At the ML-r²SCAN level, SnMoO5 (C2/c) shows a m_h of 2.85 m_e. At the ML-r²SCAN level, In2SnP2Pb4O13 (P-1) shows a m_h of 3.3 m_e.